Estimated by a model fitted to DFT

* bixbyite Y2O3, Mg on Y's site next to N on O's site: ML-predicted HSE06 binding energy (positive if they attract) (Mg_Y(-1) + N_O(0) → Mg_Y–N_O(-1)) 0.3 eV
* cubic CeO2, nearest-neighbour pair of Ga on the Ce sublattice and F at an interstitial site: surrogate HSE06 pair binding energy at total charge +1 1.21 eV
* alpha-quartz GeO2, Ag_Ge substitutional defect as a nearest neighbour of N at a site normally held by O: estimated HSE06 binding energy for Ag_Ge(0) + N_O(0) → Ag_Ge–N_O(0) 2.92 eV
* Si-I, Co_Si-H_i pair: estimated HSE06 binding energy of the pair in charge state 0 1.48 eV
* β-Si3N4, Na at a site normally held by Si and a single Ta atom replacing Si side by side: ML-predicted HSE06 binding energy (positive if they attract) (Na_Si(-2) + Ta_Si(+1) → Na_Si–Ta_Si(-1)) 1.64 eV
* bulk 2H-MoS2, In on Mo's site next to a vacancy of S: estimated HSE06 binding energy when E_F lies at mid-gap 0.64 eV
* MgO (space group Fm-3m), first-neighbour pair formed by the F_O substitutional defect and Ca at a site normally held by Mg: ML-estimated HSE06 binding energy for E_F pinned at mid-gap 0.09 eV
* In0.5Ga0.5As, with In and Ga in alternate (001) planes (the real alloy is mostly random), P on In's site next to interstitial Be: surrogate HSE06 neutral complex dissociation energy 1.11 eV
* wurtzite GaN, first-neighbour pair formed by an empty N lattice site and the Cu interstitial: ML-HSE06 binding energy (positive if they attract) (v_N(0) + Cu_i(+1) → v_N–Cu_i(+1)) 1.47 eV
* θ-Al2O3, single Cr interstitial with substitutional Hf on the Al site as its nearest neighbour: estimated HSE06 binding energy for Hf_Al(+1) + Cr_i(+1) → Hf_Al–Cr_i(+2) -0.37 eV
* anatase TiO2, single Ba atom replacing Ti next to Si occupying one Ti site: ML-predicted HSE06 neutral binding energy 0.95 eV
* bixbyite Sc2O3, Lu_Sc substitutional defect as a nearest neighbour of Ge occupying one Sc site: estimated HSE06 binding energy associated with Ge_Sc(+1) + Lu_Sc(0) → Ge_Sc–Lu_Sc(+1) 0.1 eV
* cubic BN, 1NN complex of one In atom in place of a host B atom with a single Ni interstitial: estimated HSE06 fixed-charge binding energy for In_B(0) + Ni_i(+2) → In_B–Ni_i(+2) 0.32 eV
* monoclinic HfO2, interstitial Li atom and Y occupying one Hf site on neighbouring sites: surrogate HSE06 binding energy of the pair in charge state -1 0.17 eV
* rhombohedral LaAlO3, nearest-neighbour configuration of the Li interstitial and the Cl-on-O substitution: estimated HSE06 binding energy (positive if they attract) (Cl_O(+1) + Li_i(+1) → Cl_O–Li_i(+2)) 0.04 eV
* α-quartz SiO2, nearest-neighbour pair of substitutional Te on the O site and K on the Si sublattice: ML-HSE06 energy released by the reaction K_Si(-3) + Te_O(0) → K_Si–Te_O(-3) 1.51 eV